Wherever a method is named below, the value is a machine-learned estimate of what it would give, not a calculation or measurement. Some random noise has been added.

For the work of separation of the V(110)/Hf-ended orthorhombic perovskite-type SrHfO3(101) stack with 6.0 Cl atoms per square nanometre between the layers (remark: not checked against measurements), estimated r2SCAN yields about 0.1 J/m2.
In the case of a layer of Cu(111) on a substrate of Hf-ended HfB2(0001) (aluminium diboride structure) with P at 11.8 atoms per nm² sandwiched between them (remark: this method has passed no lab check, and failed one on pairs that react), the impurity-modified work of separation from estimated r2SCAN+rVV10 is about 2.01 J/m².
For reference, the estimated r2SCAN+rVV10 impurity-modified work of separation for an overlayer of Co(0001) on VB(111) (CrB structure) with a sheet density of 5.7e14 H atoms per cm² at the buried interface (remark: this method has passed no lab check, and failed one on pairs that react) is 3.7 J/m2.
At the estimated r2SCAN level, the work of separation after relaxation for an overlayer of RuAl(110) on Al2O3(100) (β-gallia structure) with a sheet density of 6.1e14 H atoms per cm² at the buried interface (remark: not checked against measurements) is about 0.2 J/m².
With the estimated r2SCAN functional, the separation energy per unit area (after relaxation, impurity kept on the side that minimizes the energy) for the Pb(111)/YF3(111) (β-YF3 structure) junction incorporating S at a dose of 1.0e15 cm^-2 (remark: not checked against measurements) works out to 0.22 J/m².
